# Estimates from a network trained on simulations for real and hypothetical materials (not calculations)

- Bi2TeO6(010) deposited on CuInSe2(103): ML-r2SCAN+rVV10 (remark: this method failed a lab check) work of separation 1.10 J m⁻²
- YSi(111)/BiInO3(010) interface: ML-r2SCAN+rVV10 with HSE06 band edges (remark: this method failed a lab check) n-type SBH 1.30 eV
- monoclinic O8SrTa2Zr (space group C2/m, #12): ML-HSE06 optical dielectric constant 3.55
- AcAlN2 (space group P212121): ML-r2SCANh (remark: without LO-TO splitting) maximum zone-center phonon frequency (no LO-TO splitting) 776 cm⁻¹